Surrogate-model predictions

Within estimated HSE06, a defect pair of a Hf-for-Si substitution and a Zn-for-Si substitution (HfSi–ZnSi) in alpha-quartz silicon(IV) oxide is found to have a pairing energy (positive means attraction) for n-type limit, EF = Ec of 0.03 eV.
Within ML-predicted HSE06, a defect pair of the C interstitial and the Cr interstitial (C_i–Cr_i) in anatase (titanium(IV) oxide) (remark: shallow levels aren't counted) is found to have a transition level ε(5+/3+) measured from the VBM of 2.69 eV.
Within estimated HSE06, interstitial H next to interstitial N in monoclinic ZrO2 [P21/c] (remark: shallow levels aren't counted) is found to have a transition level ε(2+/0) measured from the VBM of 2.13 eV.
Within estimated HSE06, a defect pair of a Sn-for-Ge substitution and the Co interstitial (Sn_Ge–Co_i) in α-quartz germanium(IV) oxide [P3121, no. 152] is found to have a pairing energy (positive means attraction) for Sn_Ge^{0} + Co_i^{2+} ⇌ (Sn_Ge–Co_i)^{2+} of 0.06 eV.
A defect pair of a missing Ga atom and a missing Ga atom (VGa–VGa) in wurtzite gallium mononitride [P63mc, no. 186] was studied in surrogate HSE06 (remark: shallow levels aren't counted), where its transition level ε(1-/2-) measured down from the CBM equals 1.5 eV.
Diffusion of the Cl_P-v_P complex in indium monophosphide [F-43m, no. 216] (zinc-blende, singly positive) was studied in estimated HSE06, where its migration barrier equals 2.26 eV.
A defect pair of an As-for-O substitution and the H interstitial (As_O–H_i) in wurtzite zinc monoxide was studied in surrogate HSE06 (remark: shallow levels aren't counted), where its transition level ε(1+/0) measured down from the CBM equals 1.63 eV.
Within surrogate HSE06, a defect pair of a Cu-for-Sc substitution and a Mg-for-Sc substitution (CuSc–MgSc) in cubic scandium sesquioxide is found to have a pairing energy (positive means attraction) for n-type limit, EF = Ec of -0.32 eV.